Estimates, from a fitted model

Columns: ML-estimated electron affinity [eV]; ML-estimated Vickers hardness [HV]; ML-estimated formation energy [eV/atom]; ML-estimated incompressibility [GPa]
Cu0.0297Li0.0003As1.94Te2.94 4.55, 150, -0.05, 32
Bi<sub>2</sub>GaS<sub>2</sub>BrCl<sub>4</sub> 4.29, 100, -0.9, 27
CdAg2SnS4 4.90, 160, -0.43, 51
RbSnCl3 2.70, 45, -1.6, 17
Li<sub>0.04</sub>HPbC<sub>1.96</sub>SN<sub>3</sub> 3.02, 150, 0.12, 23
Cu<sub>1.58</sub>Ag<sub>0.2</sub>Se 3.89, 90, -0.18, 76
GeH<sub>6</sub>CNCl<sub>3</sub> 2.88, 90, -0.51, 10
C<sub>8</sub>H<sub>12</sub>Ag<sub>2</sub>CdO<sub>16</sub> 3.48, 160, -0.8, 20
I<sub>0.4</sub>CCl<sub>3.6</sub> (space group C2/c) 3.43, 74, -0.22, 7.7
aluminium monotelluride 3.63, 73, -0.52, 28
CdS<sub>2</sub>H<sub>8</sub>C<sub>2</sub>Br<sub>2</sub>N<sub>4</sub> 2.74, 90, -0.30, 13
LiTeBr<sub>3</sub> 4.02, 80, -0.9, 17
Pd<sub>0.74</sub>K<sub>0.26</sub>O (space group P6<sub>3</sub>mc) 3.74, 516, -0.8, 110
K6Ta4S25 2.98, 150, -0.9, 19
Ba<sub>0.01</sub>Sr<sub>0.99</sub>S 1.81, 220, -2.5, 56
Ga<sub>2</sub>InSb<sub>3</sub> (space group Cc) 4.28, 360, -0.19, 54